Properties predicted by machine learning (not first-principles results):

When tetragonal GaLaO₄Sr [I4mm] (at T = 300 K) is calculated with ML-r²SCAN, the isotopically pure lattice thermal conductivity is 4.5 W m-1 K-1.
When orthorhombic As₂Mg₄N₁₀Si₃ [Cmc2₁] (temperature: 300) is calculated with ML-r²SCAN, the mean κ_lat at 300 K with no phonon–isotope scattering (r2SCAN phonon BTE) is 29.3 W m-1 K-1.
We ran ML-r²SCAN on triclinic AuCLaO₆ [P1̄] (at T = 300 K) and found that its isotopically pure lattice thermal conductivity is 3.5 W m-1 K-1.
We ran ML-r²SCAN on tetragonal ordered Mg₀.₄Hg₀.₂Zn₀.₄S [I4̄m2] and found that its mean κ_lat at 300 K with no phonon–isotope scattering (r2SCAN phonon BTE) is 3.8 W m-1 K-1.
When tetragonal Cs₂NiSe₁₆ [P4̄b2] (temperature: 300) is calculated with ML-r²SCAN+rVV10, the mean κ_lat at 300 K with no phonon–isotope scattering (r2SCAN phonon BTE) is 0.299 W m-1 K-1.
We ran ML-r²SCAN on orthorhombic ClCu₃O [Cmme] (at T = 300 K) and found that its isotopically pure lattice thermal conductivity is 1.28 W m-1 K-1.
We ran ML-r²SCAN+U on MnIn2F4 [I4/mmm] (at 300 K) and found that its isotopically pure lattice thermal conductivity is 1.13 W m-1 K-1.
We ran ML-r²SCAN+rVV10 on WGe2S4 [R-3m] (temperature: 300) and found that its mean κ_lat at 300 K with no phonon–isotope scattering (r2SCAN phonon BTE) is 17.1 W m-1 K-1.